1. In5ZrN6 [P-3m1], (10-10) surface: an ML model of the study of adsorption in HSE06 (starting from r2SCAN's structures) H adsorption energy (HSE06) -1.2 eV
2. a-Hf–Al–Zr–O–N (16.6 at.% Hf, 10.7 at.% Al, 9.6 at.% Zr, 52.4 at.% O and 10.7 at.% N): ML-r2SCAN meta-GGA (remark: a learned potential made the glass) εs 19